Output of a DFT surrogate for possibly hypothetical materials.

We ran ML-LDA on SrFe33CoNi2Sn15 [R-3m] and found that its N(E_F) is 0.69 per eV per atom.
We ran ML-r²SCAN on Th10Pt8Sn5 [I4/mcm] and found that its N(E_F) is 0.555 per eV per atom.
When orthorhombic Na₂In intermetallic [C222₁] is calculated with ML-r²SCAN, the N(E_F) is 0.091 per eV per atom.
When tetragonal plutonium hafnium nickel antimonide PuHf₆Ni₆Sb₆ [P4/mbm] is calculated with ML-r²SCAN, the N(E_F) is 0.427 per eV per atom.